Surrogate-model predictions

Task: estimate the ML-estimated r2SCAN+rVV10 result for the rhombohedral PtTe(0001)/tetragonal MnPd(110) interface.
Answer: work of separation 1.6 J/m²

Task: estimate the ML-estimated r2SCAN+rVV10 result for the tetragonal Ti5Si4(001)/tetragonal MoSi2(001) interface.
Answer: work of separation 3.6 J/m²